Source of all values: a machine-learned model estimating the named method's output, not calculations or measurements. Some random noise has been added.

The value we adopt for the surrogate HSE06 binding energy (neutral pair relative to its separate neutral parts, positive if bound) of the nearest-neighbour pair of an empty In lattice site and La substituting for Ga in In0.5Ga0.5As, with In and Ga in alternate (001) planes (the real alloy is mostly random) is 0.87 eV.
Applied to one Pt atom in place of a host B atom immediately neighbouring O occupying one N site in cubic BN (remark: all defects neutral), surrogate HSE06 gives the defect-pair binding energy as 1.1 eV.
The surrogate r2SCAN+rVV10 prediction for the relaxed adhesion energy (work per area to split the interface, minimized over which surface keeps the impurity) of the Sb(0001)/Fe2P-type Pd2Si(11-21) interface with a sheet density of 6.6e14 Al atoms per cm² (remark: this method has passed no lab check, and failed one on pairs that react) is 1.0 J/m².
Note that the surrogate HSE06 neutral binding energy (referenced to the two isolated neutral defects, positive if pairing is favoured) for F substituting for O immediately neighbouring Cu at an interstitial site in bixbyite In2O3 is -0.4 eV.
As for Si with the Zn interstitial sitting right next to In substituting for Si, the neutral-pair binding energy with surrogate HSE06 comes out at about 1.59 eV.
This section concerns the nearest-neighbour pair of the Ru adatom and a single Sn atom replacing Mo in monolayer MoSe2, whose binding energy (drop in energy from two distant neutral defects to one neutral pair) in surrogate HSE06 is 2.5 eV.
System: a vacant site bordered by two Bi and one In in substitutional positions in Si; functional: surrogate HSE06; total complex binding energy (summed formation energies of the neutral constituents minus that of the neutral cluster): 5.3 eV.
Within the surrogate r2SCAN approximation, the segregation energy per dopant atom for S at a site normally held by Si at the junction of CoAl and Si(001) (remark: an idealized interface) takes the value about -1.55 eV.
Property: segregation energy (negative when the best interface site is more stable than a site inside the semiconductor); system: the Be-on-Si substitution at the interface that Si(110) forms with TiIr (remark: an idealized interface); surrogate r2SCAN value: -1.85 eV.
The value we adopt for the surrogate r2SCAN+rVV10 work of separation (relaxed separated slabs minus the joined interface, per unit area, with the impurity on its preferred side) of the Al(111)/ZrSi(210) (FeB structure) boundary decorated with 11.0 Ti atoms per square nanometre (remark: this method has passed no lab check, and failed one on pairs that react) is about 3.62 J/m2.
For Pt3Sn(111) on S-ended 211 MAX-type Ti2SC(0001) with N at 1/3 monolayer coverage between them (remark: this method has passed no lab check, and failed one on pairs that react), the separation energy per unit area (after relaxation, impurity kept on the side that minimizes the energy) at the surrogate r2SCAN+rVV10 level of theory is 0.9 J/m².
Surrogate HSE06 predicts the sequential binding energy (energy with which the preformed neutral cluster holds one further neutral interstitial) for the complex formed when an interstitial S atom joins the vacancy-centred ZnV cluster in Si to be about 5.0 eV.
The interfacial work of separation obtained with surrogate r2SCAN+rVV10 for Ni(111)/N-ended Ta2N(-12-11) (ε-Fe2N structure) with Mg at 0.58 monolayer coverage between film and substrate (remark: this method has passed no lab check, and failed one on pairs that react) is 2.4 J/m2.
For the Fe_i defect next to a single Zn atom replacing Si in SiGe (F-43m), surrogate HSE06 gives the pair binding energy (neutral charge states, negative if unbound) as about 1.2 eV.
Estimated pair dissociation energy (energy needed to split the neutral pair into isolated neutral defects) for substitutional Ge on the Al site directly beside Cr substituting for Al in Al2O3 (C2/m) (surrogate HSE06): about 0.8 eV.
Method: surrogate r2SCAN; property: bulk-to-interface transfer energy (dopant energy at the best interface site minus that in the semiconductor); structure: interstitial Au in the interfacial region of Nb6C5/Si(111) (remark: an idealized interface); value: -2.8 eV.
For Ti at a site normally held by Cu as a nearest neighbour of the Ag_i defect in Cu2O, the surrogate HSE06 binding energy (drop in energy from two distant neutral defects to one neutral pair) is about 2.2 eV.
For the binding energy (drop in energy from two distant neutral defects to one neutral pair) for the 1NN complex of the Ta adatom with an extra B atom on the monolayer in monolayer MoS2, the surrogate HSE06 value is about 3.01 eV.
